Surrogate-model predictions

diamond-cubic Ge (Fd-3m), interstitial Cr next to interstitial vanadium (V, which isn't a vacancy) / surrogate HSE / binding energy (positive if they attract) (Cr_i(0) + vanadium_i(0) → Cr_i–vanadium_i(0)) 1.07 eV